Estimated by a model fitted to DFT

Formula & Space group & System & Theory & Remark & Result \\
\hline
monoclinic ZrO2 & P21/c & single Cu atom replacing Zr and one C atom in place of a host O atom on neighbouring sites & surrogate HSE06 & shallow levels aren't counted & +3/+2 level below the conduction band minimum 2.78 eV \\
In2O3 & Ia-3 & +4 state of W(i), bixbyite & estimated r2SCAN & - & activation energy for migration 1.74 eV \\
α-Al2O3 & - & C on Al's site next to S on O's site & ML-estimated HSE06 & - & binding energy (positive if they attract) (C_Al(+1) + S_O(0) → C_Al–S_O(+1)) 2.11 eV \\
3C-SiC & - & Be_Si-S_C complex & surrogate HSE06 & shallow levels aren't counted & ε(+1/0) − E_V 0.15 eV \\
HfO2 & - & N_O–V_O complex [-1], monoclinic & surrogate r2SCAN & - & diffusion barrier 3.05 eV \\
SiGe, ordered as zinc blende (the real alloy is random) & - & interstitial K next to interstitial N & estimated HSE06 & shallow levels aren't counted & transition level for +1/0 relative to the VBM 0.1 eV \\
bulk hexagonal BN & - & In_B substitutional defect and Sc occupying one B site side by side & ML-predicted HSE06 & shallow levels aren't counted & transition level above valence band (0/-1) 4.65 eV \\
diamond cubic Si & Fd-3m & Au substituting for Si directly beside the Cl interstitial & surrogate HSE06 & - & charge-conserving binding energy for Au_Si(-1) + Cl_i(+1) → Au_Si–Cl_i(0) 1.25 eV \\